Estimates, from a fitted model

For each compound: ML-estimated polycrystalline shear modulus [GPa]; ML-estimated Debye temperature [kelvin]; ML-estimated melting point [kelvins]
Fe2.925Ca0.0203Zn0.0607Mg0.069Al1.9Si3O12: 93 707 1721
SrMnP2: 41.5 345 1514
AlPRe: 113 428 2002
PrZnPt: 26.9 198 1475
Ba0.92Ni4Sb4.75Sn7.25 (Im-3): 42.7 262 1068
Mn2GeC: 76 457 1422
V2CoC: 109 555 1889
NiIr2Mn: 132 367 1917